* Nb2Sc6C7 in P4332: ML-DFT (r2SCAN) shear modulus G 119 GPa
* Tl2LaBiSe4 in P2/m, La vacancy, in the growth that favours it most: ML-r2SCAN with HSE06 band edges (remark: further charges may be stable) midgap formation energy 0.5 eV
* PdGa5 on ZnTe(001): ML-DFT (r2SCAN) interfacial energy σ 0.4 J m⁻²
* TaMoN(001)/SrPo(100) stack: ML-r2SCAN+rVV10 with HSE06 band edges (remark: this method failed a lab check) n-type Schottky barrier height 0.1 eV
* W(111)/single-layer GaTe: ML-r2SCAN+rVV10 unrelaxed interfacial cleavage energy 3.3 J m⁻²
* TiSiAs in P3m1: ML-DFT-PBEsol shear modulus G 85 GPa
* HgAgCl2(011) in P-1: ML-r2SCAN+rVV10 specific surface energy 0.3 J m⁻²
* Ba2SiSe4 in Ama2, antisite barium on the selenium sublattice (BaSe): ML-DD-RSH-CAM (remark: further charges may be stable) (1+/0) level relative to the valence band maximum 2.8 eV
* titanium in P63/mmc, dilute La dopant: ML-DFT (r2SCAN) solution energy referenced to the solute's elemental chemical potential 1.9 eV
* ScSb3S6(110) in Pmn21, from the bulk band edges: ML-hybrid DFT (HSE06) valence band maximum below the vacuum level 6.0 eV
* Pbcn FeAl3Si2(001) on Pbam PbZrO3(001): ML-r2SCAN+rVV10 with HSE06 band edges (remark: this method failed a lab check) n-type Schottky barrier height 0.2 eV
* Bi2NiGaV2O10 in C2/c: ML-r2SCAN+U and HSE06 static relative permittivity 23
* a-TiO1.22N0.52/single-layer WSe2 heterojunction: ML-r2SCAN with hybrid band edges (remark: a learned potential made the glass; this method failed a lab check) CBO (Ti1O1.22N0.52 relative to WSe2) -0.3 eV
* Cd3Pb gate electrode on a-SiO2: ML-DFT (r2SCAN) (remark: a learned potential made the glass) work of separation with slabs frozen at the interface geometry 0.0 J m⁻²
* MgCa3Ge2O8(001) in P21/c: ML-DFT (r2SCAN) valence band maximum below the vacuum level 5.7 eV
* amorphous SiBaCaOxNy (Si:Ba:Ca = 56:31:13, O:N = 85:15): ML-r2SCAN+rVV10 (remark: a learned potential made the glass) formation energy per atom (E_form) -2.9 eV/atom
* orthorhombic potassium calcium fluoride in Pnma, neodymium replacing calcium (NdCa): ML-r2SCAN with HSE06 band edges (remark: further charges may be stable; 4f levels left out) (0/1−) level relative to the valence band maximum 8.6 eV
* V(110)/KCl(001) stack: ML-r2SCAN+rVV10 with HSE06 band edges n-type Schottky barrier height 1.4 eV
* Cu3YO3 in P4/nmm: ML-DFT (r2SCAN) bulk modulus K 123 GPa
* potassium nonachlorodimolybdate(III) in P63/mmc: ML-r2SCAN+U+rVV10 estimated E_gap 3.6 eV
* amorphous SiO2/HfO2 stack with an oxide layer whose cations are 50% sodium and 50% holmium: ML-DFT (r2SCAN) (remark: a learned potential made the glass; this method failed a lab check; the HfO2 is largely crystalline) change in threshold voltage -1.06 V
* SnS(100) with a Ga2AsP(001) [zincblende (100)] overlayer: ML-r2SCAN+rVV10 with HSE06 band edges valence band offset ΔEv (positive if lower in SnS) 0.4 eV
* monolayer BiOBr on PtTe2: ML-r2SCAN+rVV10 with HSE06 band edges (remark: this method failed a lab check) n-type Schottky barrier height -0.3 eV
* Ga2GeO5(100) in Pbcm: ML-DFT (r2SCAN) r2SCAN-calculated hydrogen adsorption energy ΔE_H 0.1 eV